# Properties predicted by machine learning

1. V12RuGa3 (space group Pmmm): ML-r²SCAN largest sphere-integrated spin magnetisation 0.59 μB